| crystal | space group | case | functional | remark | result |
|---|---|---|---|---|---|
| GaAs0.3125Sb0.6875/InAs heterojunction, coherently strained to (001)-oriented InAs | - | - | ML-HSE06 + spin-orbit coupling | this method failed a lab check | barrier height for electrons going from GaAs0.3125Sb0.6875 to InAs -0.55 eV |
| tetragonal ScGeSbO6(100) slab | #102 | - | ML-r²SCAN+rVV10 | - | specific surface energy 1.49 J/m2 |
| triclinic Ta2Ti4Zn3Co6O24 | #2 | - | ML-DFT-r2SCAN | - | bulk elastic modulus 187 GPa |
| tetragonal VAgAu2(101) slab | #123 | - | ML-DFT-PBEsol | - | specific surface energy 1.50 J/m2 |
| rhombohedral Ba3Zr9Zn2 | #148 | - | ML-DFT-r2SCAN | - | E_form 0.10 eV atom⁻¹ |
| cubic ZnTi15N16 | #229 | - | ML-DFT-r2SCAN | - | Drude plasma energy ħΩ_p 5.60 eV |
| BiYO3/LaScO3 heterojunction, coherently strained to (001)-oriented PrScO3 | - | - | an ML model of a dielectric-dependent hybrid + spin-orbit coupling | this method failed a lab check | barrier height for holes going from BiYO3 to LaScO3 1.05 eV |
| rhombohedral NdAg2C3S4(0001) slab | #166 | - | an ML model of the study of adsorption in HSE06+D4 (starting from r²SCAN's structures) | - | ΔE_ads of H (HSE06-D4) 0.58 eV |
| rhombohedral Sc8SiO3S3 | #166 | - | ML-DFT-r2SCAN | - | G 65 GPa |
| trigonal MgWSiO6(0001) slab | #149 | from the bulk band edges | ML-DFT-HSE06 | - | ionization energy 7.40 eV |
| SiBAsO6 | P312 | (0001) surface | ML-r²SCAN+rVV10 | - | specific surface energy 1.00 J/m2 |
| orthorhombic K2Na3B3 | #64 | (Na_B + B_Na) defect complex, charge: 0 | ML-DFT-r2SCAN | - | ΔE for site exchange of a nearby atom pair 2.24 eV |
| cubic Au7Zn | #225 | - | ML-DFT-r2SCAN | - | bulk elastic modulus 149 GPa |
| monoclinic SrZn3Ga2FeSn3 | #4 | - | ML-DFT-r2SCAN | - | αV/3 at 300 K 17.8 ppm/K |
| Ge/Hg0.125Zn0.3125Mg0.5625S0.125Se0.875 on Ge(110) | - | - | ML-HSE06 + spin-orbit coupling | this method failed a lab check | barrier height for holes going from Ge to Hg0.125Zn0.3125Mg0.5625S0.125Se0.875 1.79 eV |
| rhombohedral Er2Co15Cu5SiIr2 | #166 | - | ML-DFT-r2SCAN | - | E_form -0.11 eV atom⁻¹ |